Estimated by a model fitted to DFT

## hexagonal Nb3Te4 (10-10) on a rhombohedral GaGeTe (0001) substrate
ML-predicted r2SCAN+rVV10 results
remark: this method failed a lab check: work of separation
W_sep: 0.5 J/m2

## cubic Li (110) on a cubic ScAl3 (110) substrate
ML-predicted r2SCAN+rVV10 results
W_sep: 1.7 J/m2

## Im-3m Cs(100) on P42/mnm RuO2(110)
ML-predicted r2SCAN+rVV10 results
W_sep: 1.8 J/m2

## CuPd(110) on TaC(001) (rock salt structure)
ML-predicted r2SCAN+rVV10 results
remark: this method has passed no lab check, and failed one on pairs that react
W_sep: 2.8 J/m2

## Au (001)/Mo-terminated rhombohedral MoB2-type MoB2 (0001)
ML-predicted r2SCAN+rVV10 results
remark: this method has passed no lab check, and failed one on pairs that react
W_sep: 3.9 J/m2

## Fd-3m C(110) on P-62m CaAgAs(0001)
ML-predicted r2SCAN+rVV10 results
W_sep: 1.6 J/m2

## tetragonal Mo3B2 (100) on a tetragonal HfSiO4 (110) substrate
ML-predicted r2SCAN+rVV10 results
remark: this method failed a lab check: work of separation
W_sep: 1.4 J/m2

## cubic Pt (110) on an orthorhombic Cr3C2 (001) substrate
ML-predicted r2SCAN+rVV10 results
W_sep: 5 J/m2